Estimates from a network trained on simulations

We ran ML-DFT-r2SCAN on BaLaCu₁₀ in Pmmm and found that its density is 7.8 g/cm³.

We ran ML-DFT-r2SCAN on Ca₃Au₄In₄ in I4̄2m and found that its states at the Fermi level is 0.49 per eV per atom.